bilayer In2Se was studied in ML-r2SCAN+rVV10 (remark: this method failed a lab check), where its work of separation equals 0.409 J/m².
YPdSb(10-10) surface (P63mc) was studied in ML-r²SCAN, where its surface energy equals 1.32 J/m2.
ZrSc8Zn7Ni42N15 (P-3m1) was studied in ML-r²SCAN, where its bulk modulus equals 200 GPa.
Within ML-r²SCAN, Au4Zn2Ga (Cmcm) is found to have a predicted band gap of 0.00 eV.
Within ML-r²SCAN, a neutral Ti vacancy defect in Ti7GeO16 (Immm) (titanium chemical potential at its upper limit) is found to have a formation energy of 13.62 eV.
Within ML-PBEsol+U, Li2TaNbO4 (Pmma) (remark: without LO-TO splitting) is found to have a highest zone-center phonon of 704 cm-1.
Within ML-r2SCAN+rVV10, cubic ruthenium diselenide is found to have a predicted band gap of 0.42 eV.
Within ML-r²SCAN, the (010) surface of Hf5ZnSiSb2 (Cmcm) is found to have a work function of 4.29 eV.
Within ML-r²SCAN, Zr18.7Ti11Ge3.7O66.7 glass (remark: a learned potential made the glass) is found to have a static dielectric constant of 22.6.
an IrTa gate on amorphous SiO2 was studied in ML-r²SCAN (remark: a learned potential made the glass), where its unrelaxed work of separation equals 1.84 J/m².
amorphous Ti0.8Y0.2O1.9 on Si3Ge was studied in ML-r2SCAN with hybrid band edges (remark: a learned potential made the glass; this method failed a lab check), where its electron barrier equals 0.50 eV.
P4/nmm LaOCl(001) on R-3c Fe2O3(01-12) was studied in ML-r2SCAN+rVV10 with HSE06 band edges, where its valence offset (film less substrate) equals -1.24 eV.
Within ML-r2SCAN+U, BaBiMnFeO6 (R3) (remark: without LO-TO splitting) is found to have a highest zone-center phonon of 670 cm-1.
Within ML-r2SCAN+rVV10, Ag3BTe4(211) surface (I-42m) is found to have a surface energy of 0.35 J/m2.
CoRh2Ga(110) surface (Fm-3m) was studied in an ML model of the study of adsorption in HSE06 (starting from r2SCAN+rVV10's structures), where its adsorption energy of S by HSE06 equals -1.84 eV.
Pb2SeS (Amm2) was studied in ML-r2SCAN+rVV10, where its predicted band gap equals 1.01 eV.
BeCu deposited on Si (100), with interfacial Se was studied in ML-r²SCAN, where its interface energy equals 1.13 J/m².
Cd(0001) on Hf-ended SrHfO3(010) (orthorhombic perovskite structure) was studied in ML-r2SCAN+rVV10 (remark: this method failed a lab check), where its work of separation equals 0.70 J/m².
Within ML-r2SCAN+rVV10 with HSE06 band edges, the tetragonal Sn (100)/tetragonal MnF2 (100) contact (remark: this method failed a lab check) is found to have an electron barrier of 2.12 eV.
Ag2In4Ir (C2/m) was studied in ML-r²SCAN, where its formation energy equals -0.10 eV/atom.
Within ML-r2SCAN+rVV10 with HSE06 band edges, Pd (111) deposited on SiC (11−20) (4H type) is found to have an electron barrier of 1.77 eV.
CoSi2 on Ga2AsP(110) was studied in ML-r²SCAN, where its interface energy equals 1.46 J/m².
Within ML-r²SCAN, BaGe2B6 (R3m) is found to have an electronic permittivity of 8.2.
Ba9TeSe6S2 (Cc) was studied in ML-r2SCAN+rVV10, where its formation energy equals -2.35 eV/atom.
RbYCdS3(111) surface (Cmcm) (from the bulk band edges) was studied in ML-HSE06, where its ionization potential equals 5.63 eV.
Within ML-HSE06, RhIrSb2Se2 (P1) is found to have an electronic permittivity of 16.3.
ScSe glass (atomic ratio Sc:Se = 49:51) was studied in ML-r2SCAN+rVV10 (remark: a learned potential made the glass), where its formation energy equals -1.50 eV/atom.
B13.5Si12.8Al8P2.2O63.4 glass was studied in ML-r2SCAN with HSE06's shift (remark: a learned potential made the glass; this method failed a lab check), where its predicted Tauc gap equals 7.37 eV.
An As vacancy defect in Li2TlAsS4 (I4/m) (at the chemical potential limit most favorable to the defect) was studied in ML-r2SCAN+rVV10 with HSE06 band edges (remark: further charges may be stable), where its formation energy with Fermi level in mid gap equals 1.43 eV.
Within an ML model of a dielectric-dependent hybrid+SOC, the AgSbO3/LaSc0.75Y0.25O3 heterojunction on NdScO3(001) (remark: this method failed a lab check) is found to have a hole barrier from the first layer into the second of 0.65 eV.
BiGeSeS glass (atomic ratio Bi:Ge:Se:S = 31:33:25:11) was studied in ML-r2SCAN+rVV10 (remark: a learned potential made the glass), where its density equals 5.73 g/cm³.
Within ML-r2SCAN+rVV10 with HSE06 band edges, the orthorhombic Pd3Te2 (010)/tetragonal Cu2CdSiTe4 (001) contact (remark: this method failed a lab check) is found to have an electron barrier of 0.60 eV.